Surrogate-model predictions

formula & space group & case & functional & result \\
\hline
hafnium(IV) oxide & P2$_{1}$/c, No. 14 & interstitial B (B$_{\mathrm{i}}$) diffusion, monoclinic, singly negative & surrogate DFT (r2SCAN) & migration barrier 1.75 eV \\
elemental silicon & - & Na–Cl defect pair (Na$_{\mathrm{i}}$–Cl$_{\mathrm{i}}$) & surrogate hybrid DFT (HSE06) & pair binding energy for Cl$_{\mathrm{i}}^{+}$ + Na$_{\mathrm{i}}^{+}$ → (Cl$_{\mathrm{i}}$-Na$_{\mathrm{i}}$)$^{2+}$ (positive means attraction) -0.06 eV \\